Estimates, from a fitted model

compound | ML-estimated relative permittivity
Sr$_9$Si$_3$N$_2$ is 23
Nd$_3$ErS$_6$ (Cmc2$_1$) is 19
dysprosium indate is 12
Zr$_{0.8}$La$_{0.2}$O$_{1.943}$ is 24
AgCO is 8
Li$_5$TlS$_4$ is 11
Y$_{0.2}$Al$_{0.8}$N is 13
NiSc$_2$Te$_4$ is 24
PbTi$_{0.09}$Sn$_{0.91}$O$_3$ is 80
BaSr$_{0.96}$Cd$_{0.04}$W$_2$O$_8$ (I4$_1$/a) is 9
K$_2$HgBr$_2$V$_2$O$_{12}$ is 10
Rb$_2$CdH$_4$S$_2$O$_{10}$ is 6.5
TbTiNbO$_6$ is 28
NaNbP$_2$O$_8$ is 11
Zr$_{0.95}$Te$_{0.05}$Br$_{2.87}$ is 8
Tb0.75Y0.25MnO3 is 19
Fe0.9Eu0.1Zn1.2Co0.7O4 is 15
PbSn0.4Zn0.6O3 is 29
Fe$_3$TcO$_8$ is 16
KVAs$_2$O$_8$ is 10
Be$_6$H$_3$N$_5$ is 7.2
Sr2Ca2Sb2O is 21
lithium strontium phosphate is 9
Li$_{3.04}$Tl$_{0.08}$PO$_4$ is 6.7